These calculated values have been blurred a little, so none is exact.

Approximate HSE06 with spin–orbit coupling predicts the conduction band offset of the second layer with respect to the first layer for the interface of AlAs$_{1-x}$Sb$_{x}$ (x = 0.75) with Al$_{x}$Ga$_{1-x}$Sb (x = 0.125) on AlAs$_{0.25}$Sb$_{0.75}$(001) to be about 0.05 eV.
Based on approximate r²SCAN (VASP, unrelaxed), the segregation energy relative to the bulk for interstitial S in the amorphous film of an a-Ti$_{0.50}$Si$_{0.50}$/Si contact (site 1, 3 Ti and 6 Si neighbors, wide sample 1) is estimated at about 2.20 eV.
We report the approximate r2SCAN E$_{seg}$ (from bulk Ge) for Sb substituting for Ge or Si at the interface between Si$_{0.5}$Ge$_{0.5}$ and the Ge(001) substrate (impurity sheet density 1.55×10¹⁴ cm⁻²) (remark: the alloy is an ordered stand-in) as about -0.16 eV.
The table lists the approximate HSE06 barrier to long-range migration in three dimensions for migration of the B interstitial in zinc-blende InP (F$\bar{4}$3m, q = +3) (remark: The lowest form's or the saddle's largest moves, in the smaller cell and then in HSE06, add up to over 0.8 Å, so HSE06's value is less sure) as about 1.4 eV.
Approximate r2SCAN conduction band offset of Si$_{0.5}$Ge$_{0.5}$ with respect to Si for the heterojunction formed by Si$_{0.5}$Ge$_{0.5}$ on (111)-oriented Si (remark: the alloy is an ordered stand-in): about -0.05 eV.
Entry for Sn migration by the interstitial mechanism in Y3Al5O12 (Ia-3d, garnet, charge +2): approximate r2SCAN barrier to long-range migration in three dimensions = about 0.73 eV.
In the case of the complex formed by Nb incorporated on the Hf sublattice and Si incorporated on the Hf sublattice in m-HfO$_{2}$ (remark: some electrons of Si_Hf(-2) may be the host's own), the E$_{bind}$ for Fermi energy at the conduction band edge (energy cost of separating the pair) from approximate HSE06 is about 0.18 eV.
We consider KCl(100) (Fm$\bar{3}$m)/ZnP$_{2}$(001) (P4$_{3}$2$_{1}$2), for which the approximate r²SCAN+rVV10 work of interfacial separation is about 0.1 J/m^2.
The table lists the approximate r²SCAN+rVV10 with HSE06 band edges valence band offset of the film with respect to the substrate for Cmc21 SrBi2Ta2O9(110) on P-3m1 Ba3MgNb2O9(10-12) as about -0.52 eV.
For Nb(110) (Im$\bar{3}$m)/TiCoSb(110) (F$\bar{4}$3m) (remark: this method failed a lab check: work of separation), the approximate r²SCAN+rVV10 work of interfacial separation is about 3.6 J/m^2.
System: migration of the In interstitial in rutile GeO$_{2}$ (P4$_{2}$/mnm, q = +3) (remark: In r2SCAN a form with the displaced host atom further from the guest, or the host further rearranged, lies up to 0.5 eV below the lowest compact form); functional: approximate HSE06; E$_{m}$ along [0 0 1]: 0.97 eV.
The valence-edge offset (hole barrier) that approximate r²SCAN with hybrid band edges assigns to amorphous HfZnO3 on 4H-SiC (remark: a learned potential made the glass) is 2.0 eV.
This section concerns interstitial S in the amorphous film of an a-Ti$_{0.50}$Si$_{0.50}$/Si contact (site 1, 2 Ti and 3 Si neighbors, sample 11), whose n-SBH change in approximate r²SCAN (VASP, relaxed) is -0.01 eV.
The approximate r²SCAN+rVV10 with HSE06 band edges functional places the conduction band offset of the top layer with respect to the bottom layer for Mo0.25W0.75S2 on SnS at about -0.6 eV.
